{"compound": "YbCoS3", "space_group": "Pnma", "method": "ML-r2SCAN+U", "solar absorptance of an opaque sample [%]": 63.5}
{"compound": "Sc3Zr2AlN6", "space_group": "C2/m", "method": "ML-r2SCAN", "solar absorptance of an opaque sample [%]": 49.5}
{"compound": "CaSc6In5Si2Ru10", "space_group": "Cmmm", "method": "ML-r2SCAN", "solar absorptance of an opaque sample [%]": 47.9}
{"compound": "AgAuZn6", "space_group": "R-3", "method": "ML-r2SCAN", "solar absorptance of an opaque sample [%]": 24.7}